# Learned estimates of DFT results for real and hypothetical materials (not calculations)

ML-r²SCAN gives Ni2YCu2GaO7 (space group Ima2) (remark: without LO-TO splitting) a top zone-centre optical mode of 681 1/cm.

ML-r²SCAN+rVV10 with HSE06 band edges gives PtSe2 monolayer/In(101) (remark: this method failed a lab check) an n-type barrier height of 0.62 eV.

ML-r²SCAN with hybrid band edges gives La0.8Er0.2O2.06N0.23/MoS2 monolayer (remark: a learned potential made the glass; this method failed a lab check; 4f levels left out) a conduction band discontinuity ΔEc (positive if higher in La0.8Er0.2O2.06N0.23) of 3.11 eV.

ML-r²SCAN predicts that InSbO4·H2O (space group No. 2) has an effective mass of electrons of 0.32 m₀.

ML-r²SCAN gives Ti4Mg2N3 (space group No. 8) a bulk elastic modulus of 132 GPa.

ML-r²SCAN predicts that Bi2CuIr2Ti2Mg (space group No. 115) has a bulk elastic modulus of 134 GPa.

an ML model of a learned potential gives a-Si0.54Ga0.21S0.21Sb0.04 a density ρ of 3.63 g/cm³.

ML-r²SCAN+rVV10 gives Ba4PI2N (space group No. 166) a hole eff. mass of 2.48 m₀.

ML-r²SCAN+rVV10 with HSE06 band edges predicts that Cd(0001) on an YAlO3(100) substrate has an n-type barrier height of 3.03 eV.

ML-r²SCAN gives Y2InSn3 (space group Cmmm) a free-carrier plasma frequency of 5.11 eV.

ML-r²SCAN predicts that a (102) slab of AlCd2PN4 (space group No. 121) has a valence band maximum below the vacuum level of 5.02 eV.

an ML model of a learned potential predicts that amorphous Si55Y35Ti10 oxide has a density ρ of 3.43 g/cm³.